Note: every value here is a machine-learned estimate of the named method's result; none was calculated or measured. Some random noise has been added.

With the estimated HSE06 functional, the pairing energy (isolated neutral defects minus neutral pair, positive if bound) for B at an interstitial site with the Al_Ge substitutional defect as its nearest neighbour in germanium works out to 0.7 eV.
The predicted neutral complex binding energy for a defect pair in SiGe (F-43m) with Ta substituting for Si next to Cd occupying one Si site, using estimated HSE06, is 1.0 eV.
With estimated r2SCAN+rVV10, the separation energy per unit area (after relaxation, impurity kept on the side that minimizes the energy) for Ir(111) in contact with Sr-ended SrHfO3(010) (orthorhombic perovskite structure) across an interface containing Ti at a coverage of 1/4 ML (remark: this method failed a lab check: a work of adhesion's change between two substrates) is 2.2 J/m2.
Estimated r2SCAN+rVV10 puts the interfacial work of separation (both surfaces relaxed, impurity retained by the one that binds it more strongly) for a layer of Ir(001) on a substrate of anti-CdI2-type Nb2C(01-11) with 0.17 ML of N sandwiched between them (remark: this method has passed no lab check, and failed one on pairs that react) at about 4.5 J/m2.
Q: What is the estimated r2SCAN interface segregation energy (referenced to the dopant inside the semiconductor, negative if the best interface site attracts it) for the amorphous In0.9P0.1O1.6/Si(001) heterointerface hosting substitutional N on the Si site (remark: an idealized interface; a learned potential made the glass)? A: about -2.23 eV.
